Machine-learning estimates, not calculations

β-Ga2O3 (space group C2/m), N on O's site next to Ni on Ga's site
functional: ML-estimated DFT-HSE06
remark: shallow levels aren't counted
(+/2+) thermodynamic transition level above the valence band edge: 1.68 eV

sapphire (Al2O3), Fe–Si complex (Fe_Al–Si_Al)
functional: ML-estimated DFT-HSE06
remark: shallow levels aren't counted
(2-/-) thermodynamic transition level above the valence band edge: 7.15 eV

zincblende ZnS (space group F-43m), Ta–Co complex (Ta_Zn–Co_i)
functional: surrogate DFT-HSE06
remark: shallow levels aren't counted
(-/0) thermodynamic transition level above the valence band edge: 3.33 eV

ZnO, Ca–N complex (Ca_Zn–N_O)
functional: ML-estimated DFT-HSE06
remark: shallow levels aren't counted
(3+/4+) thermodynamic transition level above the valence band edge: 0.01 eV

SiC (space group F-43m), Lu interstitial migration, 3C, triply positive
functional: estimated DFT-r2SCAN
migration barrier: 2.76 eV

HfO2 (space group Pca21), Ni migration by the interstitial mechanism, polar orthorhombic, charge +3
functional: estimated DFT-HSE06
migration barrier: 2.61 eV

SiO2 (space group P3221), N migration by the interstitial mechanism, α-quartz, charge +3
functional: ML-estimated DFT-r2SCAN
migration barrier: 1.28 eV

cubic Sc2O3 (space group Ia-3), Sr–Ti complex (Sr_Sc–Ti_Sc)
functional: ML-DFT-HSE06
remark: shallow levels aren't counted
(2-/-) thermodynamic transition level above the valence band edge: 5.27 eV

In2O3 (space group Ia-3), In-vacancy-assisted migration of In-site Fe, bixbyite, doubly positive
functional: ML-predicted DFT-HSE06
migration barrier: 2.65 eV

AlN, W–H complex (W_Al–H_i)
functional: ML-predicted DFT-HSE06
pairing energy (positive if bound) for W_Al••• + H_i• → (W_Al-H_i)••••: -1.53 eV

cubic diamond (C), Si–C complex (Si_C–C_i)
functional: surrogate DFT-HSE06
remark: shallow levels aren't counted
(2-/-) thermodynamic transition level above the valence band edge: 4.59 eV

2H-WS2 (space group P6_3/mmc), Ag–Cu complex (Ag_W–Cu_W)
functional: ML-DFT-HSE06
pairing energy (positive if bound) for neutral defects: 0.91 eV

ordered Hf0.5Zr0.5O2 (space group Pc), Lu–Mg complex (Lu_Zr–Mg_Hf), chemically ordered alloy
functional: ML-DFT-HSE06
pairing energy (positive if bound) for Lu_Zr× + Mg_Hf• → (Lu_Zr-Mg_Hf)•: 1 eV

AlAs, Hf–Sb complex (Hf_Al–Sb_Al)
functional: estimated DFT-HSE06
pairing energy (positive if bound) for neutral defects: 0.36 eV

GaSb, N interstitial migration, singly positive
functional: ML-DFT-HSE06
migration barrier: 0.95 eV

ZnTe, F interstitial migration, singly positive
functional: ML-DFT-r2SCAN
migration barrier: 0.81 eV